However they are worded, all statements below give machine-learned estimates of the named method's results, not calculations or measurements. Some random noise has been added.

Entry for interstitial F in the interfacial region of Nb3Sn/Si(001) (remark: an idealized interface): ML-estimated r2SCAN segregation energy (energy change on moving the dopant from inside the semiconductor to its most stable interface site) = about -1.73 eV.
In the case of a film of Ru(0001) on B-ended HfB2(0001) (aluminium diboride structure) with 11.8 atoms/nm² of O at the interface (remark: this method has passed no lab check, and failed one on pairs that react), the relaxed film-substrate work of separation from ML-estimated r2SCAN+rVV10 is 1.7 J/m².
Within ML-estimated r2SCAN+rVV10, the relaxed separation work for the Cu(111)-on-K2NiF4-type Sr2TiO4(001) interface carrying 13.3 atoms of F per square nanometre (remark: this method failed a lab check: a work of adhesion's change between two substrates) comes to 1.9 J/m2.
With ML-estimated HSE06, the neutral-state binding energy for a single N atom replacing Se adjacent to Mg at a site normally held by Mo in monolayer MoSe2 is 1.3 eV.
For the Ni_i defect and an interstitial S atom on neighbouring sites in bixbyite Sc2O3, ML-estimated HSE06 gives the binding energy (neutral pair relative to its separate neutral parts, positive if bound) as 4.5 eV.
Next is substitutional Si on the La site paired with interstitial Co at nearest-neighbour distance in hexagonal La2O3, where ML-estimated HSE06 puts the pairing energy (isolated neutral defects minus neutral pair, positive if bound) at 0.8 eV.
The ML-estimated r2SCAN+rVV10 value of the relaxed work of separation for a layer of In(101) on a substrate of rock salt-type ZrC(110) with 13.9 atoms/nm² of S sandwiched between them (remark: this method has passed no lab check, and failed one on pairs that react) is 1.4 J/m².
Next is the 1NN complex of substitutional As on the Si site with a single Hf atom replacing Si in silicon, where ML-estimated HSE06 puts the defect-pair binding energy (all species neutral, positive for attraction) at 1.0 eV.
When Mo(110) on LaScO3(100) (orthorhombic perovskite structure) with an amount of S equivalent to 0.25 ML between them (remark: not checked against measurements) is treated with ML-estimated r2SCAN, the work of separation (relaxed, with the impurity staying on whichever surface gives the lower energy) is 0.7 J/m².
According to ML-estimated r2SCAN+rVV10, the interfacial work of separation for a film of CuZn(110) on MgO(110) (rock salt structure) with S at an areal density of 2.7 nm^-2 at the interface (remark: this method failed a lab check: a work of adhesion's change between two substrates) equals 1.5 J/m2.
